Machine-learning estimates, not calculations

Calculations on Fm-3m LaMg3(100) on Fm-3m Ac(110) with estimated r2SCAN+rVV10 yield an ideal work of separation of 1.5 J/m^2. Calculations on Pnma ZrPtGe(001) on a Fm3̄m vanadium dihydride (111) substrate with estimated r2SCAN+rVV10 yield an ideal work of separation of 2.4 J/m^2. Calculations on R3̄m Ba₃As₂O₈(0001) on a Fd3̄m zinc gallate (111) substrate with estimated r2SCAN+rVV10 yield an ideal work of separation of 1.9 J/m^2. Calculations on P42/mnm MoO2(101) on P63/m Ti3Se4(10-10) with estimated r2SCAN+rVV10 yield an ideal work of separation of 2.1 J/m^2. With estimated r2SCAN+rVV10, we obtain for Fd3̄m carbon(111) on a R3̄m RbLuS₂(101̄4) substrate an ideal work of separation of 1.5 J/m^2. With estimated r2SCAN+rVV10, we obtain for Fm3̄m cesium hexachlorostannate (111) on a R3̄m bismuth selenide (0001) substrate an ideal work of separation of 0.2 J/m^2. With estimated r2SCAN+rVV10, we obtain for P4/nmm calcium hydride chloride (001) on a Pnma sodium magnesium fluoride (010) substrate an ideal work of separation of 0.4 J/m^2. With estimated r2SCAN+rVV10, we obtain for P6/mmm SrPd₅(0001) on a P6₃/mmc erbium(0001) substrate an ideal work of separation of 4.6 J/m^2.